Estimates from a network trained on simulations for real and hypothetical materials (not simulated directly):

[ML-r2SCAN] HfCr3Pt12 (P4/mmm): resistivity–mean free path product (ρλ) = 10 ×10⁻¹⁶ Ω m²
[ML-r2SCAN] La2Pa3Si8Au9 (P4/mmm): resistivity–mean free path product (ρλ) = 27 ×10⁻¹⁶ Ω m²
[ML-r2SCAN] La2NiCu4Ge3 (P-4m2): resistivity–mean free path product (ρλ) = 18 ×10⁻¹⁶ Ω m²
[ML-r2SCAN+U] AgTiO2 (Cmc2_1): resistivity–mean free path product (ρλ) = 36 ×10⁻¹⁶ Ω m²